Estimates from a network trained on simulations for possibly hypothetical materials (not first-principles results):

We ran ML-HSE06 on AgAlCuF6 in P-31c and found that its predicted least direct gap is 3.1 eV.
We ran ML-r²SCAN+rVV10 on AsCs3Sb2Sr3 in P-62m and found that its predicted least direct gap is 1.3 eV.
When Al3Nb2O9Ta in P-1 is calculated with ML-PBEsol, the predicted least direct gap is 0.6 eV.
When In2Sb2C4N2H16Se7 in C2/c is calculated with ML-HSE06, the predicted least direct gap is 3.0 eV.
When C17H13FO2 in P21 is calculated with ML-r²SCAN+rVV10, the predicted least direct gap is 2.9 eV.
We ran ML-r2SCAN on Lu2Cu(SO4)2(TeO3)2 in P-1 and found that its predicted least direct gap is 1.8 eV.
We ran ML-HSE06 on SrCa3Ge2 in Pmc21 and found that its predicted least direct gap is 0.8 eV.
When C11H11FN2O in P21 is calculated with ML-r²SCAN+rVV10, the predicted least direct gap is 3.6 eV.
When Be3Fe2B3P3O18 in P-62c is calculated with ML-HSE06, the predicted least direct gap is 3.8 eV.
We ran ML-r2SCAN on AtCsMnO6 in P312 and found that its predicted least direct gap is 1.6 eV.
We ran ML-HSE06 on N3WY in C2/c and found that its predicted least direct gap is 3.5 eV.
We ran ML-HSE06 on ClGe4H9O2Se in P21/c and found that its predicted least direct gap is 4.4 eV.
We ran ML-HSE06 on CdGa2Se3Te in P1 and found that its predicted least direct gap is 2.1 eV.
When Ag2F6FeK in P-1 is calculated with ML-r²SCAN+U, the predicted least direct gap is 2.3 eV.
When FeO2Tl in P-62c is calculated with ML-r2SCAN, the predicted least direct gap is 2.0 eV.
When CsRb5Mg5I2Cl14 in P4mm is calculated with ML-HSE06, the predicted least direct gap is 4.8 eV.
We ran ML-r²SCAN+U on O6SrV2 in C222 and found that its predicted least direct gap is 3.3 eV.
We ran ML-HSE06 on BrGaH19NSi8 in P-1 and found that its predicted least direct gap is 4.3 eV.
When CdClNbO3 in Pnma is calculated with ML-HSE06, the predicted least direct gap is 5.0 eV.
When O7ReSm3 in C2221 is calculated with ML-HSE06 (remark: 4f levels left out), the predicted least direct gap is 1.7 eV.
When Ba2Be2O6Ti in R-3m is calculated with ML-HSE06, the predicted least direct gap is 4.0 eV.
We ran ML-HSE06 on LaNa2O6U in P21/c and found that its predicted least direct gap is 3.6 eV.
We ran ML-r²SCAN+rVV10 on ScIn4Ga2I9 in I4/m and found that its predicted least direct gap is 1.8 eV.
When C17H13BrV4O2 in P-1 is calculated with ML-r²SCAN+rVV10, the predicted least direct gap is 1.4 eV.